Estimated by a model fitted to DFT

[surrogate r2SCAN meta-GGA] carborundum (SiC) in F-43m, no. 216, Cd_{i} migration, 3C, q=0: migration barrier = 1.5 eV